Calculated results with some random noise added

At the approximate HSE06 level, the nearest-neighbour configuration of Ga on the Al sublattice and an extra O atom between lattice sites in α-Al2O3 shows a binding energy of the pair in charge state -2 of 0.37 eV.

At the approximate HSE06 level, B substituting for Si immediately neighbouring substitutional Ga on the Si site in silicon shows a charge-conserving binding energy for B_Si(-1) + Ga_Si(-1) + h⁺ → B_Si–Ga_Si(-1) of -0.26 eV.

At the approximate HSE06 level, the nearest-neighbour configuration of the H interstitial and the H interstitial in InGaZnO4 [P2/m] (an ordered alloy) shows an equilibrium binding energy at the valence band's top of -0.14 eV.

At the approximate HSE06 level, Al at a Si site beside an Al atom occupying a Si site in 4H-SiC [P63mc] shows a defect-pair binding energy for Al_Si(-1) + Al_Si(-1) → Al_Si–Al_Si(-2) of -0.33 eV.

According to approximate HSE06, a nearest-neighbor pair of Ca on the Ga site and a B_Ga substitution in wurtzite GaN has a defect-pair binding energy for B_Ga(0) + Ca_Ga(-1) → B_Ga–Ca_Ga(-1) of 0.85 eV.